Estimates from a network trained on simulations for known or invented materials (not calculations):

Compound, Symmetry, Theory, Interband ε2 (1.5 eV)
orthorhombic titanium palladium germanide (Ti2Pd8Ge), #71, ML-r2SCAN meta-GGA, 33.7
tetragonal intermetallic YRuIrGa2, #119, ML-r2SCAN meta-GGA, 24.8
orthorhombic hafnium yttrium boride (HfYB2), #38, ML-r2SCAN meta-GGA, 13.8
tetragonal intermetallic Lu2Mn3AlNi2, #111, ML-r2SCAN meta-GGA, 25.6
monoclinic intermetallic ZnIn2Al3, #8, ML-r2SCAN meta-GGA, 45.3
triclinic intermetallic PdAu2Al2, #2, ML-r2SCAN meta-GGA, 22.9
monoclinic C8H4CuN4PdSe4, #6, ML-r2SCAN+rVV10, 1.58
Sr4TaNbNi2O12, P4mm, ML-r2SCAN+U, 2.74